Within ML-r²SCAN, CdCu6Ge2 (space group P4/mmm) is found to have a lowest plasmon energy ħω_pl of 14 eV. Within ML-r2SCAN+rVV10 shifted to the HSE06 gap, SrSc$_{2}$S$_{4}$ (space group Pnma, #62) is found to have a direct optical absorption coefficient α at λ = 589 nm of 0 per μm. Within ML-r²SCAN, ZrMoSO$_{8}$ (space group C2/c, #15) is found to have a R (below E$_{g}$) of 0.09. Within ML-r²SCAN, Er$_{2}$Ta$_{3}$In (space group Pmm2, #25) is found to have a reflectivity for light of wavelength 633 nm of 55 %. Within ML-r²SCAN, Zn$_{2}$RhAl$_{3}$ (space group Cmmm, #65) is found to have a 13 component of the elastic stiffness tensor in Voigt notation of 98 GPa. Within ML-r²SCAN, Zr5Ga6Au (space group Immm) is found to have an absorption cross section per particle volume (C$_{abs}$/V) for a small sphere immersed in water, 400 to 700 nm of 13 μm²/μm³. Within ML-r2SCAN+rVV10, ordered SrTe$_{0.5}$Se$_{2.5}$ (space group P2$_{1}$2$_{1}$2, #18) is found to have a linear pressure coefficient of E$_{g}$ of -48 meV/GPa. Within ML-r2SCAN+rVV10, glassy Ge$_{30}$As$_{11}$Te$_{59}$ (at.%) (remark: a learned potential made the glass) is found to have a mean coordination of 3.